Estimated by a model fitted to DFT

1. 4H-SiC (P63mc), substitutional Pt on the Si sublattice next to interstitial Ni: estimated HSE06 (remark: shallow levels aren't counted) transition level above valence band (0/-1) 1.53 eV
2. diamond cubic Si (Fd-3m), Na at an interstitial site as a nearest neighbour of a single Cr interstitial: estimated HSE06 binding energy (Fermi level at the valence band's top) -0.18 eV
3. cubic BN, O substituting for N paired with an extra, interstitial Cr atom: estimated HSE06 Fermi-level-dependent binding energy at the valence band's top -2.08 eV
4. α-Al2O3, substitutional Hf on the Al sublattice next to a Li_i interstitial: estimated HSE06 binding energy evaluated at the valence band's top -0.34 eV
5. germanium, Sb_Ge-Se_Ge pair: estimated HSE06 stabilization energy of the pair in Sb_Ge(+1) + Se_Ge(+2) → Sb_Ge–Se_Ge(+3) -0.73 eV
6. hafnon (HfSiO4), C on O's site next to Si on Hf's site: ML-estimated HSE06 (remark: shallow levels aren't counted) energy of the +4/+2 transition below the conduction band bottom 4.83 eV
7. bixbyite Y2O3, nearest-neighbor pair of an extra, interstitial Co atom and Ga substituting for Y: estimated HSE06 (remark: shallow levels aren't counted) ε(-2/-3) − E_V 5.59 eV
8. rutile GeO2 (P42/mnm), I_O-Lu_Ge pair: ML-predicted HSE06 (remark: shallow levels aren't counted) CBM-referenced depth of ε(+2/+1) 2.89 eV
9. orthorhombic Si2N2O, nearest-neighbor pair of Ti replacing a Si atom and Ge substituting for Si: ML-HSE06 fixed-charge binding energy (q = -1) 0.11 eV
10. SnO2 (P42/mnm), W migration by the interstitial mechanism, rutile, charge +1: ML-predicted r2SCAN migration enthalpy 1.2 eV
11. bulk 2H-MoS2, nearest-neighbor pair of Li in place of one Mo atom and an Ag atom occupying a Mo site: ML-HSE06 (remark: shallow levels aren't counted) -2/-3 charge-state transition energy above the VBM 1.21 eV
12. zinc-blende InP, complex of Ga at a P site and a Sc_In substitution: surrogate HSE06 defect-pair binding energy for Ga_P(+4) + Sc_In(0) → Ga_P–Sc_In(+4) 0.2 eV
13. monoclinic HfO2, Be atom occupying a Hf site next to Nb replacing a Hf atom: ML-predicted HSE06 (remark: shallow levels aren't counted) -2/-3 level below the conduction band minimum 0.73 eV
14. monoclinic ZrO2 (P21/c), Fe_Zr-O_i pair: ML-predicted HSE06 binding energy when E_F lies at the host's own trapped hole's level -0.23 eV
15. rock-salt MgO, Sc at a site normally held by Mg next to one Sb atom in place of a host Mg atom: ML-predicted HSE06 (remark: shallow levels aren't counted) E(-1/-2) − E_VBM 6.38 eV
16. β-Ga2O3 (C2/m), interstitial Be next to interstitial vanadium (V, which isn't a vacancy): ML-predicted DFT-HSE06 binding energy (energy released on pairing) for Be_{i}⁰ + vanadium_{i}⁰ → (Be_{i}-vanadium_{i})⁰ 0.7 eV
17. zinc-blende GaP, hafnium substituting for gallium paired with a Si_Ga substitution: estimated HSE06 energy released by the reaction Hf_Ga(+1) + Si_Ga(+1) + e⁻ → Hf_Ga–Si_Ga(+1) -0.22 eV
18. bromellite (BeO), F on the O sublattice adjacent to the N_O substitutional defect: ML-predicted HSE06 charge-neutral pair binding energy 6.4 eV
19. ZnO (P63mc), Mo hopping via vacancies, wurtzite, on Zn's site, paired with a vacancy of Zn, charge -1: estimated HSE06 migration energy 1.64 eV
20. beta-Si3N4, nearest-neighbour configuration of the C_N substitutional defect and the C_N substitutional defect: estimated HSE06 charge-conserving binding energy for C_N(0) + C_N(+1) → C_N–C_N(+1) 0.71 eV
21. LiTaO3, mobile interstitial Sn in charge state 0, rhombohedral: estimated r2SCAN migration barrier 0.88 eV
22. crystalline InGaZnO4, with Ga and Zn ordered in rows, interstitial Be and the K-on-Zn substitution side by side: ML-estimated HSE06 (remark: shallow levels aren't counted) transition level above valence band (+2/+1) 0.02 eV
23. 2H-WS2 (P63/mmc), Al at a W site next to Ta replacing a W atom: surrogate HSE06 (remark: shallow levels aren't counted) position of the -2/-3 level above the VBM 1.01 eV
24. wurtzite AlN, Ni on Al's site next to Y on Al's site: ML-HSE06 (remark: shallow levels aren't counted) E(+1/0) − E_VBM 0.45 eV
25. wurtzite GaN (P63mc), nearest-neighbor pair of an extra, interstitial Be atom and N in place of one Ga atom: estimated HSE06 (remark: shallow levels aren't counted) thermodynamic 0/-1 level above the valence band 2.96 eV
26. zinc-blende SiGe (F-43m), vacancy of Ge next to interstitial vanadium (V, which isn't a vacancy), an ordered alloy: ML-HSE06 binding energy (positive if they attract) (v_Ge(-2) + vanadium_i(+1) → v_Ge–vanadium_i(-1)) 3.07 eV
27. zinc-blende GaAs, nearest-neighbour pair of As on the Ga sublattice and substitutional Ta on the Ga site: surrogate HSE06 complex binding energy with E_F at the valence band's top -0.95 eV
28. diamond, V_C vacancy paired with a Li_i interstitial: ML-estimated HSE06 (remark: shallow levels aren't counted) 0/-1 level relative to the VBM 2.59 eV
29. hexagonal La2O3 (P-3m1), Cl on O's site next to Si on O's site: ML-estimated HSE06 pair binding energy at total charge -2 0.5 eV
30. zinc-blende CdTe, -1 state of mobile interstitial N: ML-r2SCAN energy barrier for diffusion (excluding formation) 0.95 eV
31. 2H-WSe2 (P63/mmc), Cl on Se's site next to Si on W's site: ML-HSE06 (remark: shallow levels aren't counted) 0/-1 level, VBM-referenced 0.25 eV
32. α-quartz SiO2 (P3221), Sr on Si's site next to interstitial C: ML-HSE06 binding energy (positive if they attract) (Sr_Si(-1) + C_i(+1) → Sr_Si–C_i(0)) 3.72 eV